Task: estimate the ML-r2SCAN+rVV10 result for non-crystalline tellurium lanthanum oxynitride (Te₀.₅₁La₀.₄₉O₀.₇₇N₀.₆₅₆) (remark: a learned potential made the glass).
Answer: formation energy -1.7 eV/atom

Q: What does ML-DFT-LDA give for the (112) surface of intermetallic Y₆Cu₂Au [#71]?
A: The work function is 3.5 eV.

Q: What does ML-r2SCAN+rVV10 with HSE06 band edges give for RhTe₂/single-layer MoSSe (S side down) (remark: this method failed a lab check)?
A: The electron barrier is 0.6 eV.

Task: estimate the ML-G0W0 with spin-orbit coupling result for Na₂Zn₇SnHg₆S₁₆ [#4].
Answer: estimated band gap 2.0 eV

Task: estimate the ML-r2SCAN meta-GGA result for NH4Cl [P-43m].
Answer: mean electron mass 0.4 m_e

Task: estimate the ML-r2SCAN+rVV10 with HSE06 band edges result for the Mg_Al defect in ordered AlSb₀.₂₅As₀.₇₅ [#215] (remark: further charges may be stable).
Answer: transition level above valence band (0/-1) 0.1 eV

Task: estimate the ML-r2SCAN with hybrid band edges result for Sc₀.₈B₀.₂O₁.₅/InAs (remark: a learned potential made the glass; this method failed a lab check).
Answer: electron barrier 3.6 eV

Task: estimate the ML-PBEsol+U result for Cu2Hf3O8 [C2/m].
Answer: static permittivity 20